Within ML-DFT-r2SCAN, SrMg2Al (Pmmm) is found to have a L* value of 86.0. Within ML-DFT-r2SCAN, CeMg13 (Fm-3c, No. 226) is found to have a L* value of 90.1. La6BiAs5 (C2/m) was studied in ML-DFT-r2SCAN, where its L* value equals 64.1. Within ML-DFT-r2SCAN, GaRuPtCu (F-43m, No. 216) is found to have a L* value of 78.4. Within ML-DFT-r2SCAN, Pd2Zn (C2/m, No. 12) is found to have a L* value of 81.9. Within ML-DFT-r2SCAN, Sc3Co2Ru (P4/mmm, No. 123) is found to have a L* value of 73.7. Y3IrPd2In3 (P-62m) was studied in ML-DFT-r2SCAN, where its L* value equals 73.3. LaMg6Ag (R-3m, No. 166) was studied in ML-DFT-r2SCAN, where its L* value equals 87.2. Within ML-DFT-r2SCAN, Ti4GeSi3 (Pm, No. 6) is found to have a L* value of 75.2. In3Bi16Sb2 (P4_2/n, No. 86) was studied in ML-r2SCAN+rVV10, where its L* value equals 90.6. Y4Hf2AgC4 (P2/c, No. 13) was studied in ML-DFT-r2SCAN, where its L* value equals 68.8. Within ML-DFT-r2SCAN, Zr6Ni2Hf (Immm, No. 71) is found to have a L* value of 80.8. Yb4Rh7Ge6 (Im-3m) was studied in ML-DFT-r2SCAN, where its L* value equals 78.9. Within ML-DFT-r2SCAN, Ti6MnGe (Pmna, No. 53) is found to have a L* value of 79.1. Within ML-DFT-r2SCAN, Si3GeMoIr (P-62m) is found to have a L* value of 73.8. Within ML-r2SCAN+rVV10, CaRhBi (C2/m) is found to have a L* value of 74.0.